Machine-learning estimates, not calculations

monoclinic HfO2 in P21/c, B on Hf's site next to interstitial Cu by ML-estimated HSE06 (remark: shallow levels aren't counted) => charge-state transition level (−/2−) referenced to the VBM 4.8 eV
beta-Ga2O3 in C2/m, no. 12, Mo substituting for Ga adjacent to a native O interstitial by ML-HSE06 (remark: shallow levels aren't counted) => charge-state transition level (+/0) referenced to the VBM 2.63 eV
4H-SiC, Be substituting for C adjacent to S substituting for C by ML-estimated HSE06 (remark: shallow levels aren't counted) => charge-state transition level (+/0) referenced to the VBM 0.75 eV
wurtzite AlN in P63mc, Ca on Al's site next to Cl on N's site by ML-estimated HSE06 (remark: shallow levels aren't counted) => charge-state transition level (0/−) referenced to the VBM 5.29 eV
alpha-Al2O3 in R-3c, no. 167, Nb substituting for Al adjacent to P substituting for O by surrogate HSE06 (remark: shallow levels aren't counted) => charge-state transition level (−/2−) referenced to the VBM 7.52 eV
monoclinic HfZrO4 in Pc, no. 7, F substituting for O adjacent to P substituting for Zr, an ordered alloy by ML-estimated HSE06 (remark: shallow levels aren't counted) => charge-state transition level (0/2−) referenced to the VBM 4.78 eV
rutile GeO2 in P4_2/mnm, no. 136, Ca substituting for Ge adjacent to F substituting for O by ML-predicted HSE06 (remark: shallow levels aren't counted) => charge-state transition level (+/0) referenced to the VBM 0.65 eV
zinc-blende BN, Ti substituting for B adjacent to a N vacancy defect by surrogate HSE06 (remark: shallow levels aren't counted) => charge-state transition level (−/2−) referenced to the VBM 5.33 eV